Predictions of a model fitted to DFT for possibly hypothetical materials.

With ML-r2SCAN+rVV10 with HSE06 band edges, we obtain for P21/c Ba2Bi2O5(100) on C2/c Nb2O5(100) a VBM of Ba$_2$Bi$_2$O$_5$ relative to Nb$_2$O$_5$ of 1.3 eV.

Calculations on orthorhombic Sr$_3$YCo$_2$O$_8$ (Cmmm, orthorhombic) with ML-r2SCAN+U yield a plasma energy ħω_p of 2.0 eV.

Calculations on PdBi$_2$ in contact with InAlAs$_2$(001) with ML-r2SCAN with HSE06 band edges (remark: this method failed a lab check) yield an n-type SBH of 0.7 eV.

With ML-hybrid DFT (HSE06), we obtain for interstitial Sb in CuSbS3 (P21/c) (remark: further charges may be stable) a (0/1+) thermodynamic transition level above the valence band edge of 0.8 eV.

With ML-r2SCAN+rVV10, we obtain for melt-quenched amorphous CoCH (atomic ratio Co:C:H = 41:42:17, 2.910 g/cc) (remark: a learned potential made the glass) a modulus of elasticity in tension of 379 GPa.

With ML-r2SCAN+rVV10, we obtain for AgMg(110) on SiO2(001) (α-cristobalite structure) (remark: this method failed a lab check) a W$_{sep}$ of 2.0 J/m2.

With an ML model of an optimally tuned hybrid with spin-orbit coupling, we obtain for Cs6PdPt(HSO3)2(SO3)2Cl4 (P1) an estimated band gap of 5.4 eV.

With ML-DFT (r2SCAN), we obtain for amorphous Ga55Al45 oxynitride with 22% N (remark: a learned potential made the glass) a formation energy of -2.2 eV atom⁻¹.

Calculations on the (11$\bar{2}$2) trigonal Mo$_3$N surface (P$\bar{3}$1m, trigonal) with ML-DFT (r2SCAN) yield a surface formation energy of 2.6 J/m2.

With ML-r2SCAN+U, we obtain for K2Mn6Be3GaO14 (P21) an estimated band gap of 1.3 eV.

With ML-DFT (r2SCAN), we obtain for orthorhombic TmTh$_3$Co$_3$Si$_9$ (Cmcm, orthorhombic) (remark: 4f levels left out) an estimated band gap of 0.0 eV.

Calculations on α-Al(111)/rhombohedral MgPdF$_6$(01$\bar{1}$2) with ML-r2SCAN+rVV10 with HSE06 band edges (remark: this method failed a lab check) yield an n-type SBH of 1.0 eV.

With ML-DFT (r2SCAN), we obtain for crystalline Re3Ti on amorphous HfO2 (remark: a learned potential made the glass; this method failed a lab check) an EWF of 4.1 eV.

With ML-r2SCAN+U, we obtain for tetragonal Nb$_5$InSn$_2$O$_{13}$ (P$\bar{4}$2m, tetragonal) a m$_e$* of 2.0 m_0.

Calculations on tetragonal Nb$_4$TiSi (P4/mcc, tetragonal) with ML-DFT (r2SCAN) yield an estimated band gap of 0.0 eV.

With ML-r2SCAN+rVV10 with HSE06 band edges, we obtain for an Ag(001)/monazite-type LaPO$_4$(010) stack an n-type SBH of 3.4 eV.

With ML-r2SCAN+rVV10, we obtain for a Cu(001)/Fe2P-type Pd$_2$Si(0001) stack (remark: this method failed a lab check) a W$_{sep}$ of 3.0 J/m2.

Calculations on triclinic BaTa$_{16}$Zn$_7$GeSeO$_{33}$ (P$\bar{1}$, triclinic) with ML-r2SCANh yield a ΔH$_f$ of -2.4 eV atom⁻¹.

Calculations on rhombohedral Zn$_8$Sn$_{12}$As$_{10}$Se$_5$ (R3m, rhombohedral) with ML-r2SCAN+rVV10 yield a plasma energy ħω_p of 0.9 eV.

Calculations on monoclinic Sr$_2$ZrTiS$_6$ (Cm, monoclinic) with ML-r2SCAN+rVV10 yield an estimated band gap of 0.6 eV.

Calculations on trigonal TiGe$_3$MoO$_{11}$ (P312, trigonal) with ML-r2SCAN+rVV10 yield an estimated band gap of 2.5 eV.

With ML-r2SCAN, quasi-harmonic to first order, we obtain for CsTa3O8 (P21/c) a direction-averaged linear expansion coefficient α$_L$(300 K) computed with the r2SCAN functional of 8 ×10⁻⁶ K⁻¹.

Calculations on the (101) triclinic Ba$_4$Ca$_2$La$_3$Tl$_3$Te$_4$Se$_8$ surface (P$\bar{1}$, triclinic) (from the bulk band edges) with ML-r2SCAN+rVV10 yield an ionisation energy of 4.6 eV.

Calculations on Ni2SbAs3 (P21) with ML-hybrid DFT (HSE06) yield an estimated band gap of 0.0 eV.